Estimated by a model fitted to DFT

crystal, symmetry, case, method, result
4H-SiC, -, Ru in interstitial configuration [+1], ML-predicted r2SCAN, long-range migration barrier 2.57 eV
ferroelectric orthorhombic HfO2, -, "complex of the oxygen vacancy and an extra, interstitial potassium atom", ML-HSE06, binding energy (positive if they attract) (between neutral defects) 1.45 eV
Al2O3, R-3c, "interstitial I atom, q = +3, corundum", ML-estimated r2SCAN, energy barrier for diffusion (excluding formation) 2.82 eV